Estimated by a model fitted to DFT

ML-estimated r²SCAN+rVV10 predicts that cubic Ta3Al2C(110) deposited on hexagonal WC(11-20) has a work per unit area to separate the interface into two free surfaces of 4.62 J/m². ML-estimated r²SCAN+rVV10 gives hexagonal AlB2(0001) deposited on hexagonal MoTe2(0001) (remark: this method failed a lab check: work of separation) a work per unit area to separate the interface into two free surfaces of 0.44 J/m². ML-estimated r²SCAN+rVV10 predicts that cubic ScAl3(110) deposited on cubic BaMoO3(100) has a work per unit area to separate the interface into two free surfaces of 2.5 J/m². ML-estimated r²SCAN+rVV10 gives P-3m1 Ti2O(0001) on F-43m SiC(111)B (remark: this method failed a lab check: work of separation) a work per unit area to separate the interface into two free surfaces of 6.6 J/m². ML-estimated r²SCAN+rVV10 predicts that rhombohedral Zr3O(10-11) deposited on tetragonal Sr2ZnN2(001) (remark: this method failed a lab check: work of separation) has a work per unit area to separate the interface into two free surfaces of 1.76 J/m². ML-estimated r²SCAN+rVV10 predicts that Pnma NdGaO3(001) on R-3m SrCN2(01-12) has a work per unit area to separate the interface into two free surfaces of 1.47 J/m². ML-estimated r²SCAN+rVV10 predicts that trigonal CaMg2N2(0001) deposited on hexagonal CaAgP(0001) has a work per unit area to separate the interface into two free surfaces of 0.73 J/m². ML-estimated r²SCAN+rVV10 predicts that tetragonal SrGa4(112) deposited on tetragonal AuI(001) (remark: this method failed a lab check: work of separation) has a work per unit area to separate the interface into two free surfaces of 0.37 J/m². ML-estimated r²SCAN+rVV10 predicts that δ-TaNi3(100) deposited on cubic TmAu(111) has a work per unit area to separate the interface into two free surfaces of 3.31 J/m². ML-estimated r²SCAN+rVV10 gives monoclinic LaTaO4(100) deposited on orthorhombic LaScO3(001) a work per unit area to separate the interface into two free surfaces of 1.62 J/m². ML-estimated r²SCAN+rVV10 gives Fm-3m Co2MnAl(100) on Im-3 IrP3(100) (remark: this method failed a lab check: work of separation) a work per unit area to separate the interface into two free surfaces of 3.36 J/m². ML-estimated r²SCAN+rVV10 gives C11b TaNi2(001) deposited on hexagonal WS2(0001) (remark: this method failed a lab check: work of separation) a work per unit area to separate the interface into two free surfaces of 1.4 J/m². ML-estimated r²SCAN+rVV10 gives tetragonal TiAl3(001) deposited on orthorhombic CuSe2(101) a work per unit area to separate the interface into two free surfaces of 3.06 J/m². ML-estimated r²SCAN+rVV10 gives tetragonal MoSi2(101) deposited on half-Heusler ZrCoBi(110) (remark: this method failed a lab check: work of separation) a work per unit area to separate the interface into two free surfaces of 2.84 J/m². ML-estimated r²SCAN+rVV10 predicts that MAX-phase Zr2InN(0001) deposited on cubic V3Si(111) has a work per unit area to separate the interface into two free surfaces of 4.19 J/m². ML-estimated r²SCAN+rVV10 predicts that rhombohedral Bi(01-12) deposited on MAX-phase Zr2InN(0001) has a work per unit area to separate the interface into two free surfaces of 2.93 J/m².